Output of a DFT surrogate for materials that may not exist (not simulated directly):

## La17Ag12 (space group I-43m)
ML-r²SCAN results
daylight transmittance of a 10 nm film: 32.8 %